Machine-learning estimates, not calculations

We ran ML-estimated r2SCAN+rVV10 on rhombohedral RbSmO₂(0001) with a B2 YAg(110) overlayer (remark: this method failed a lab check: work of separation) and found that its work per unit area to separate the interface into two free surfaces is 0.29 J/m².
When orthorhombic ScGe₂(010) with a marcasite-type NiSb₂(010) overlayer is calculated with ML-estimated r2SCAN+rVV10, the work per unit area to separate the interface into two free surfaces is 1.76 J/m².
When tetragonal Cu₂ZnGeS₄(001) with a γ′-Cu₃Al(001) overlayer is calculated with ML-estimated r2SCAN+rVV10 (remark: this method failed a lab check: work of separation), the work per unit area to separate the interface into two free surfaces is 1.12 J/m².
When orthorhombic V₂C(111) with an anti-ThCr2Si2-type Gd₂BiO₂(101) overlayer is calculated with ML-estimated r2SCAN+rVV10, the work per unit area to separate the interface into two free surfaces is 2.66 J/m².
When cubic LaB₆(111) with a face-centered cubic Ni(100) overlayer is calculated with ML-estimated r2SCAN+rVV10, the work per unit area to separate the interface into two free surfaces is 2.98 J/m².
We ran ML-estimated r2SCAN+rVV10 on Pbcn W2C(111) on Fm-3m TaC(100) and found that its work per unit area to separate the interface into two free surfaces is 3.62 J/m².
When tetragonal ZnSnP₂(110) with a cubic BaSnO₃(110) overlayer is calculated with ML-estimated r2SCAN+rVV10, the work per unit area to separate the interface into two free surfaces is 1.38 J/m².
We ran ML-estimated r2SCAN+rVV10 on C2/m Sr2Ru3O10(100) on P63mc GaN(0001)A (remark: this method failed a lab check: work of separation) and found that its work per unit area to separate the interface into two free surfaces is 1.74 J/m².
We ran ML-estimated r2SCAN+rVV10 on γ′-Cu₃Al(001) with a β-W(110) overlayer and found that its work per unit area to separate the interface into two free surfaces is 4.02 J/m².
We ran ML-estimated r2SCAN+rVV10 on cubic MgAl₂O₄(110) with a cubic LaMg(110) overlayer (remark: this method failed a lab check: work of separation) and found that its work per unit area to separate the interface into two free surfaces is 1.66 J/m².
We ran ML-estimated r2SCAN+rVV10 on β-SiB₃(110) with a cubic HoTl(100) overlayer (remark: this method failed a lab check: work of separation) and found that its work per unit area to separate the interface into two free surfaces is 3.44 J/m².
We ran ML-estimated r2SCAN+rVV10 on rhombohedral YOF(0001) with a monoclinic TaTe₂(201̄) overlayer (remark: this method failed a lab check: work of separation) and found that its work per unit area to separate the interface into two free surfaces is 0.35 J/m².
We ran ML-estimated r2SCAN+rVV10 on cubic K₂Pt(110) with a hexagonal MgTe(112̄0) overlayer and found that its work per unit area to separate the interface into two free surfaces is 0.58 J/m².
When orthorhombic MgTi₂O₅(110) with an orthorhombic TiSi(210) overlayer is calculated with ML-estimated r2SCAN+rVV10 (remark: this method failed a lab check: work of separation), the work per unit area to separate the interface into two free surfaces is 1.32 J/m².
When cubic CoCr₂O₄(100) with an orthorhombic KAuO₂(010) overlayer is calculated with ML-estimated r2SCAN+rVV10, the work per unit area to separate the interface into two free surfaces is 1.01 J/m².
When pyrite-type RuTe₂(111) with a NaTl-type LiGa(111) overlayer is calculated with ML-estimated r2SCAN+rVV10 (remark: this method failed a lab check: work of separation), the work per unit area to separate the interface into two free surfaces is 1.63 J/m².
When monoclinic Cu₂SiS₃(010) with a tetragonal NbPd₃(101) overlayer is calculated with ML-estimated r2SCAN+rVV10 (remark: this method failed a lab check: work of separation), the work per unit area to separate the interface into two free surfaces is 2.55 J/m².
When hexagonal Hf(0001) with a tetragonal TiSb₂(101) overlayer is calculated with ML-estimated r2SCAN+rVV10, the work per unit area to separate the interface into two free surfaces is 3.09 J/m².
When rhombohedral CuInO₂(112̄0) with a tetragonal FePt(001) overlayer is calculated with ML-estimated r2SCAN+rVV10 (remark: this method failed a lab check: work of separation), the work per unit area to separate the interface into two free surfaces is 2.01 J/m².
We ran ML-estimated r2SCAN+rVV10 on hexagonal Hf(101̄0) with a hexagonal NbN(101̄1) overlayer and found that its work per unit area to separate the interface into two free surfaces is 4.03 J/m².
When trigonal ThCu₂P₂(101̄1) with a monoclinic Hf₂Te(001) overlayer is calculated with ML-estimated r2SCAN+rVV10 (remark: this method failed a lab check: work of separation), the work per unit area to separate the interface into two free surfaces is 1.23 J/m².
We ran ML-estimated r2SCAN+rVV10 on orthorhombic YF₃(010) with a tetragonal TiH₂(112) overlayer (remark: this method failed a lab check: work of separation) and found that its work per unit area to separate the interface into two free surfaces is 1.09 J/m².
When P63/mmc PdTe(10-10) on P63/mmc Ti2InN(0001) is calculated with ML-estimated r2SCAN+rVV10, the work per unit area to separate the interface into two free surfaces is 3.45 J/m².
We ran ML-estimated r2SCAN+rVV10 on I4/mmm Th2N2Te(101) on I41/amd HfSiO4(110) and found that its work per unit area to separate the interface into two free surfaces is 0.74 J/m².
When rhombohedral CaCN₂(011̄2) with a rhombohedral Ni₃C(101̄4) overlayer is calculated with ML-estimated r2SCAN+rVV10 (remark: this method failed a lab check: work of separation), the work per unit area to separate the interface into two free surfaces is 1.29 J/m².
When Fm-3m CoSi2(111) on Pmn21 Ag3PS4(010) is calculated with ML-estimated r2SCAN+rVV10 (remark: this method failed a lab check: work of separation), the work per unit area to separate the interface into two free surfaces is 1.21 J/m².
When wurtzite-derived Mg₂PN₃(100) with a hexagonal BaNiO₃(101̄0) overlayer is calculated with ML-estimated r2SCAN+rVV10, the work per unit area to separate the interface into two free surfaces is 1.15 J/m².
We ran ML-estimated r2SCAN+rVV10 on I4/mmm WSi2(101) on R-3m HgIn(10-14) and found that its work per unit area to separate the interface into two free surfaces is 1.68 J/m².
When D8m V₅Si₃(110) with an α-MoGe₂(001) overlayer is calculated with ML-estimated r2SCAN+rVV10, the work per unit area to separate the interface into two free surfaces is 4.2 J/m².
When SnSe(100) [Pnma] with an orthorhombic ZrTe₅(010) overlayer is calculated with ML-estimated r2SCAN+rVV10 (remark: this method failed a lab check: work of separation), the work per unit area to separate the interface into two free surfaces is 0.27 J/m².
When hexagonal Cr₂AlC(0001) with a tetragonal NbAs(001) overlayer is calculated with ML-estimated r2SCAN+rVV10, the work per unit area to separate the interface into two free surfaces is 5.06 J/m².
We ran ML-estimated r2SCAN+rVV10 on rhombohedral Bi₂Se₃(0001) with a rhombohedral Bi₃Se₄(0001) overlayer (remark: this method failed a lab check: work of separation) and found that its work per unit area to separate the interface into two free surfaces is 0.33 J/m².